Machine-learning estimates, not calculations

compound; symmetry; case; method; remark; transition level below conduction band (+2/+1) [eV]
monoclinic hafnium(IV) oxide; P2₁/c; Be_Hf–Y_Hf center; ML-predicted HSE06 hybrid DFT; shallow levels aren't counted; 5.51